# Machine-learning estimates for materials that may not exist

Task: estimate the ML-r2SCAN+rVV10 with HSE06 band edges result for a film of YB2 (10-10) on BaTiF6 (11-20) (remark: this method failed a lab check).
Answer: electron barrier 0.52 eV

Task: estimate the ML-r2SCAN+rVV10 with HSE06 band edges result for a film of Ir2P (110) on BaTe (100), coincidence cell 2 (remark: this method failed a lab check).
Answer: electron barrier 0.68 eV

Task: estimate the ML-r2SCAN+rVV10 with HSE06 band edges result for a film of Pt (111) on Ba2ZnO3 (001), coincidence cell 2 (remark: this method failed a lab check).
Answer: electron barrier 2.45 eV

Q: What does ML-r2SCAN+rVV10 with HSE06 band edges give for P6/mmm MgB2(10-10) on Pn-3m SiC2N4(100), fit 2 (remark: this method failed a lab check)?
A: The electron barrier is 2.93 eV.